Estimated by a model fitted to DFT

At the estimated HSE06 level, a vacancy on the Hf sublattice with Hf substituting for O as its nearest neighbour in monoclinic HfO2 (space group P21/c) (remark: shallow levels aren't counted) shows a thermodynamic 0/-2 level above the valence band of 3.79 eV. At the ML-HSE06 level, a complex of a single Be atom replacing Si and one S atom in place of a host O atom at nearest-neighbour separation in alpha-quartz SiO2 (space group P3221) (remark: shallow levels aren't counted) shows a transition level above valence band (+3/+2) of 0.65 eV. At the surrogate HSE06 level, a vacancy of N next to interstitial Mn in h-BN (space group P63/mmc) (remark: shallow levels aren't counted) shows a position of the +1/0 level above the VBM of 3.84 eV. At the ML-HSE06 level, the Na_Ga-P_Ga complex in wurtzite GaN (space group P63mc) (remark: shallow levels aren't counted) shows a ε(+1/0) − E_V of 0.51 eV. At the estimated HSE06 level, Li at a site normally held by Zr and a vacancy on the O sublattice on neighbouring sites in monoclinic ZrO2 (space group P21/c) (remark: shallow levels aren't counted) shows a transition level above valence band (-2/-3) of 5.11 eV. At the estimated HSE06 level, Bi on the Ge sublattice with the Te-on-Ge substitution as its nearest neighbour in diamond-cubic Ge (space group Fd-3m) (remark: shallow levels aren't counted) shows a ε(+3/+1) referenced to the valence band edge of 0.24 eV. According to surrogate HSE06, the first-neighbour pair formed by N at a site normally held by O and the B-on-Zr substitution in HfZrO4 (space group Pc) (an ordered alloy) (remark: shallow levels aren't counted) has a ε(+1/-2) − E_V of 2.49 eV.